Formula  Space group  Method  Predicted band gap [eV]
Ba4ZrOPo  Cmcm, orthorhombic  ML-HSE06  0.00
Y4GeSe3  I4/mmm, tetragonal  ML-HSE06  0.00